ML estimates for possibly hypothetical materials

Crystal	Symmetry	System	Method	Surface formation energy [J/m2]
Ba2ScNbO6	P-1	(110) surface	ML-r2SCAN meta-GGA	1.22